1. Mo, Hf in dilute solid solution: ML-r²SCAN dissolution energy from the elemental solute -0.5 eV
2. (10-2)-oriented Hf5As4 surface (P21/c, #14): ML-r²SCAN energy of adsorption of OH (r²SCAN meta-GGA) -2.3 eV
3. a-ZnO-Al2O3-Ga2O3 (13.2 mol% Al2O3 and 12.6 mol% Ga2O3, balance ZnO): ML-r2SCAN+rVV10 (remark: a learned potential made the glass) energy of formation -2.0 eV/atom
4. AgHg2AlS4 (I-42m, #121), hydrogen interstitial: ML-HSE (remark: further charges may be stable) (0/+) CTL above the VBM 1.6 eV